Machine-learning estimates, not calculations

| Compound | Theory | Remark | Work of separation [J/m²] |
|---|---|---|---|
| TiAl(101)–RhSi(110) interface | ML-estimated r2SCAN+rVV10 | this method has passed no lab check, and failed one on pairs that react | 3.26 |
| Ir(001) on TaN(110) (rock salt structure) | ML-estimated r2SCAN+rVV10 | this method has passed no lab check, and failed one on pairs that react | 4.78 |
| NbTe₄(100) (P4/mcc)/Co₂AlSi₂(0001) (P3̄m1) junction | ML-estimated r2SCAN+rVV10 | - | 0.77 |
| Bi₂SiO₅(110) (Cmc2₁)/K₃OI(100) (Pm3̄m) junction | ML-estimated r2SCAN+rVV10 | - | 1.27 |
| YSF(0001) (P6₃/mmc)/K₂SnCl₆(111) (Fm3̄m) junction | ML-estimated r2SCAN+rVV10 | - | 0.37 |
| AuSn(101̄0) (P6₃/mmc)/Cs₂S(001) (Pnma) junction | ML-estimated r2SCAN+rVV10 | this method failed a lab check: work of separation | 0.76 |
| BiPO₄(101̄0) (P3₁21)/TbAsO₄(100) (I4₁/amd) junction | ML-estimated r2SCAN+rVV10 | - | 1.02 |
| Pm(0001) (P6₃/mmc)/Hf(0001) (P6₃/mmc) junction | ML-estimated r2SCAN+rVV10 | - | 2.79 |
| LiC(011) (Immm)/ZrO₂(001) (P4₂/nmc) junction | ML-estimated r2SCAN+rVV10 | - | 0.81 |
| CrO₂(110) (P4₂/mnm)/ScPt₃(110) (Pm3̄m) junction | ML-estimated r2SCAN+rVV10 | - | 2.39 |
| Pm-3n V3Sn(111) on Fm-3m CaF2(111) | ML-estimated r2SCAN+rVV10 | this method failed a lab check: work of separation | 1.46 |
| Nb₃Sn(100) (Pm3̄n)/Si(110) (Fd3̄m) junction | ML-estimated r2SCAN+rVV10 | this method failed a lab check: work of separation | 3.26 |
| Fe(110)–ZrO2-terminated BaZrO₃(001) interface | ML-estimated r2SCAN+rVV10 | this method failed a lab check: a work of adhesion's change between two substrates | 1.64 |
| Pd₄S(100) (P4̄2₁c)/Sr₂Sn(100) (Pnma) junction | ML-estimated r2SCAN+rVV10 | this method failed a lab check: work of separation | 2.54 |
| Ni₂Si(001) (Pnma)/Ga₄GeO₈(201̄) (C2/m) junction | ML-estimated r2SCAN+rVV10 | this method failed a lab check: work of separation | 0.87 |
| HoTl(110) (Pm3̄m)/YPt₂(110) (Fd3̄m) junction | ML-estimated r2SCAN+rVV10 | - | 3.12 |
| Pm-3m ErMg(100) on Pnma SrNbO3(010) | ML-estimated r2SCAN+rVV10 | - | 2.78 |
| Co(101̄1) (P6₃/mmc)/Zr(0001) (P6₃/mmc) junction | ML-estimated r2SCAN+rVV10 | - | 4.48 |
| Hf₅Ge₃(101̄0) (P6₃/mcm)/CaTiO₃(001) (Pnma) junction | ML-estimated r2SCAN+rVV10 | this method failed a lab check: work of separation | 2.63 |
| Fm-3m Au(110) on P21/m TaSe3(10-2) | ML-estimated r2SCAN+rVV10 | - | 0.94 |
| Pnma TiB(210) on P4/mbm Nb3B2(100) | ML-estimated r2SCAN+rVV10 | - | 4.52 |
| Pm-3m YPt3(100) on Immm Sr2PdO3(001) | ML-estimated r2SCAN+rVV10 | this method failed a lab check: work of separation | 1.66 |
| BAsO₄(100) (I4̄)/BaS(100) (Fm3̄m) junction | ML-estimated r2SCAN+rVV10 | - | 0.48 |
| Pd₇Se₄(010) (P2₁2₁2)/MgTe₂(100) (Pa3̄) junction | ML-estimated r2SCAN+rVV10 | this method failed a lab check: work of separation | 1.21 |
| Ti(101̄1) (P6₃/mmc)/Si₃Ge(210) (P4̄m2) [diamond structure (310)] junction | ML-estimated r2SCAN+rVV10 | this method failed a lab check: work of separation | 3.69 |
| Pm-3m ScPt(110) on Pnma NiGe(001) | ML-estimated r2SCAN+rVV10 | - | 2.6 |
| LaZn(110) (Pm3̄m)/Tl(101̄1) (P6₃/mmc) junction | ML-estimated r2SCAN+rVV10 | - | 1.36 |
| Li(110) (Im3̄m)/SnSb₂Te₄(0001) (R3̄m) junction | ML-estimated r2SCAN+rVV10 | this method failed a lab check: work of separation | 1.71 |
| CsF(100) (Fm3̄m)/CoAl₂O₄(100) (Fd3̄m) junction | ML-estimated r2SCAN+rVV10 | - | 1.03 |
| Hf₂Te(100) (C2/m)/Ni₃C(112̄3) (R3̄c) junction | ML-estimated r2SCAN+rVV10 | - | 2.9 |
| Li(110) on RuO2(110) (rutile structure) | ML-estimated r2SCAN+rVV10 | this method has passed no lab check, and failed one on pairs that react | 3.53 |
| Fe₂B(001) (I4/mcm)/TbN(100) (Fm3̄m) junction | ML-estimated r2SCAN+rVV10 | this method failed a lab check: work of separation | 3.72 |